* cubic RuAl(100)/orthorhombic ZnSb(100) junction: ML-r²SCAN+rVV10 (remark: this method failed a lab check) ideal work of separation 3.83 J m⁻²
* fcc Au(111)/tetragonal Ca₄As₂O(001) junction: ML-r²SCAN+rVV10 (remark: this method failed a lab check) ideal work of separation 1.33 J m⁻²
* trigonal Li₂CeP₂(0001)/ferroelectric orthorhombic HfO₂(100) junction: ML-r²SCAN+rVV10 (remark: this method failed a lab check) ideal work of separation 0.97 J m⁻²
* P63/mmc SrIn2P2(0001) on Fm-3m Rb2PbCl6(111): ML-r²SCAN+rVV10 (remark: this method failed a lab check) ideal work of separation 1.55 J m⁻²
* Pnma Co2Si(001) on I41/amd TiO2(112): ML-r²SCAN+rVV10 (remark: this method failed a lab check) ideal work of separation 1.31 J m⁻²
* tetragonal Ta₅Si₃(110)/orthorhombic Gd₃NbO₇(010) junction: ML-r²SCAN+rVV10 (remark: this method failed a lab check) ideal work of separation 1.79 J m⁻²
* hexagonal Nd(0001)/orthorhombic GeS(001) junction: ML-r²SCAN+rVV10 (remark: this method failed a lab check) ideal work of separation 2.52 J m⁻²
* bcc Mo(110)/rhombohedral Ba₃W₂O₉(112̄3) junction: ML-r²SCAN+rVV10 (remark: this method failed a lab check) ideal work of separation 1.36 J m⁻²
* F-43m GaP(100) on P42/mnm CoF2(100): ML-r²SCAN+rVV10 (remark: this method failed a lab check) ideal work of separation 1.12 J m⁻²
* Fm-3m RbF(100) on Pm-3m CsPbF3(100): ML-r²SCAN+rVV10 (remark: this method failed a lab check) ideal work of separation 0.42 J m⁻²
* trigonal Te(101̄0)/cubic Rb₂SnCl₆(110) junction, coincidence cell 2: ML-r²SCAN+rVV10 (remark: this method failed a lab check) ideal work of separation 0.17 J m⁻²
* hexagonal WSe₂(0001)/monoclinic B₄C(010) junction: ML-r²SCAN+rVV10 (remark: this method failed a lab check) ideal work of separation 0.61 J m⁻²
* cubic LaZn(110)/cubic SiGe(110) junction: ML-r²SCAN+rVV10 (remark: this method failed a lab check) ideal work of separation 2.57 J m⁻²
* P42/mnm MgSb2O6(001) on I4/mcm SrS2(100): ML-r²SCAN+rVV10 (remark: this method failed a lab check) ideal work of separation 1.65 J m⁻²
* tetragonal ZrO₂(001)/orthorhombic TaNi₃(001) junction: ML-r²SCAN+rVV10 (remark: this method failed a lab check) ideal work of separation 2.29 J m⁻²
* tetragonal NdOBr(001)/monoclinic TaAs₂(100) junction: ML-r²SCAN+rVV10 (remark: this method failed a lab check) ideal work of separation 0.36 J m⁻²
* I4/mcm Mo5Si3(100) on Fm-3m Cu(100): ML-r²SCAN+rVV10 (remark: this method failed a lab check) ideal work of separation 3.53 J m⁻²
* WC-type MoP(101̄0)/hexagonal WSe₂(0001) junction: ML-r²SCAN+rVV10 (remark: this method failed a lab check) ideal work of separation 0.39 J m⁻²
* cubic PbTe(100)/rhombohedral YOF(0001) junction, coincidence cell 3: ML-r²SCAN+rVV10 (remark: this method failed a lab check) ideal work of separation 0.30 J m⁻²
* rock-salt InTe(110)/pyroxene-type BiGaO₃(001) junction: ML-r²SCAN+rVV10 (remark: this method failed a lab check) ideal work of separation 0.60 J m⁻²
* Pm-3m LaZn(110) on F-43m ZnTe(100): ML-r²SCAN+rVV10 (remark: this method failed a lab check) ideal work of separation 1.51 J m⁻²
* I41/amd Sn(100) on R-3c LaAlO3(10-14): ML-r²SCAN+rVV10 (remark: this method failed a lab check) ideal work of separation 0.72 J m⁻²
* anti-bixbyite Mg₃P₂(100)/α-CdP₂(100) junction: ML-r²SCAN+rVV10 (remark: this method failed a lab check) ideal work of separation 0.89 J m⁻²
* cubic MgAu(110)/tetragonal Rb₂CaH₄(001) junction: ML-r²SCAN+rVV10 (remark: this method failed a lab check) ideal work of separation 0.49 J m⁻²